# Output of a DFT surrogate for known or invented materials (not first-principles results)

ML-r2SCAN+rVV10 run on BiCo4Ba2As3 [P-4m2] (remark: probably metallic, and in good metals electrons carry most of the heat) finished: minimum lattice thermal conductivity = 0.640 W/(m K)
ML-r2SCAN run on Mg5La4Ca [P4/mmm] (remark: probably metallic, and in good metals electrons carry most of the heat) finished: minimum lattice thermal conductivity = 0.465 W/(m K)
ML-r2SCAN run on AlCuHf [P-62m] (remark: probably metallic, and in good metals electrons carry most of the heat) finished: minimum lattice thermal conductivity = 1.00 W/(m K)
ML-r2SCAN run on MgSbF5 [P21/c] finished: minimum lattice thermal conductivity = 0.89 W/(m K)
ML-r2SCAN run on Ba2YAlS5 [Cmc21] finished: minimum lattice thermal conductivity = 0.602 W/(m K)
ML-r2SCAN run on In2MnEr3 [P4/mmm] (remark: probably metallic, and in good metals electrons carry most of the heat) finished: minimum lattice thermal conductivity = 0.472 W/(m K)
ML-r2SCAN+U run on MgCrHfP3O12 [R3c] finished: minimum lattice thermal conductivity = 1.60 W/(m K)
ML-r2SCAN run on Au2NiSc8 [C2/m] (remark: probably metallic, and in good metals electrons carry most of the heat) finished: minimum lattice thermal conductivity = 0.716 W/(m K)
ML-r2SCAN run on RhZrTi4 [P4/mmm] (remark: probably metallic, and in good metals electrons carry most of the heat) finished: minimum lattice thermal conductivity = 0.97 W/(m K)
ML-r2SCAN run on RhNaS2 [Cmc21] finished: minimum lattice thermal conductivity = 0.771 W/(m K)
ML-r2SCAN run on MgNb8 [I4/mmm] (remark: probably metallic, and in good metals electrons carry most of the heat) finished: minimum lattice thermal conductivity = 0.703 W/(m K)
ML-r2SCAN run on IrRu5Cr2 [Amm2] (remark: probably metallic, and in good metals electrons carry most of the heat) finished: minimum lattice thermal conductivity = 1.32 W/(m K)